crystal; method; remark; electron barrier height [eV]
Ti2CCl2/1L α-In2Se3 (tetrahedral In down) junction; ML-r²SCAN+rVV10 with HSE06 band edges; this method failed a lab check; 0.72
TiTe2/1L ZrSe3 junction; ML-r²SCAN+rVV10 with HSE06 band edges; this method failed a lab check; 0.46
monolayer GeSe on TiC(100); ML-r²SCAN+rVV10 with HSE06 band edges; this method failed a lab check; 1.25
monolayer ZrS3 on In(001); ML-r²SCAN+rVV10 with HSE06 band edges; this method failed a lab check; 0.07
Hf(0001)/1L ZrS2 junction; ML-r²SCAN+rVV10 with HSE06 band edges; this method failed a lab check; 0.61
Cu(111)/1L SnO junction; ML-r²SCAN+rVV10 with HSE06 band edges; this method failed a lab check; 1.47
Cu(111)/1L TiS3 junction; ML-r²SCAN+rVV10 with HSE06 band edges; this method failed a lab check; 0.19
Ti2CCl2/1L SnO junction; ML-r²SCAN+rVV10 with HSE06 band edges; this method failed a lab check; 2.63